Ca2MgRh4Sb3 (P-4m2) by ML-DFT (r2SCAN) => min. plasma freq. 3.36 eV
orthorhombic SrMnO2 (#29) by ML-r2SCAN+U => largest atomic magnetic moment 3.9 Bohr magnetons